Estimates, from a fitted model

Columns: ML-estimated bandgap [eV]; ML-estimated formation enthalpy [eV atom⁻¹]; ML-estimated volume per atom [Å³]; ML-estimated linear thermal expansivity [10⁻⁶ K⁻¹]
tetragonal AlLaSCl4 [I-4]: 5.3 -2.26 26.2 19
RbIO(OH)4: 4.6 -0.91 12.99 35
TiRu2Sn: 0.12 -0.65 15.08 8
InAgSiSe4: 2.2 -0.53 25.5 9
Ca0.99Pt0.01Nb2O6: 3.7 -3.07 12.34 9
BiS0.95Te0.05I: 1.5 -0.39 30.4 22
Hg3Ag3Ba4As5S10: 2.0 -0.86 25.5 15
Rb2Ga2Se5: 2.1 -1.01 30.2 24